Estimates, from a fitted model

Columns: ML-estimated lattice component of the thermal conductivity [W/(m K)]; ML-estimated volume modulus [gigapascals]; ML-estimated heat conductivity [W/(m K)]; ML-estimated Debye temperature [K]
SnIr2Ru intermetallic = 7.2, 278, 33.7, 274
Fe2Sb2Sr = 2.66, 53, 2.16, 213
gallium iron silicide GaFe2Si = 9.9, 198, 25.2, 563
sodium tin sulfide Na2SnS3 = 1.42, 24.7, 1.54, 234
O0.89Fe3.99Cr0.01Bi12.02 = 1.10, 58, 2.51, 139
barium indium antimonide Ba3InSb3 = 0.74, 30.1, 0.77, 173
sodium cadmium antimonide NaCdSb = 0.65, 30.8, 1.12, 179
Mn3Se2S6 = 4.17, 45.7, 2.39, 291